# Predictions of a model fitted to DFT for known or invented materials

compound  theory  remark  work of interfacial separation [J m⁻²]
P63/mcm Ti5Si3(10-10) on Pnma Ni2Ge(001)  ML-r²SCAN+rVV10  this method failed a lab check  4.55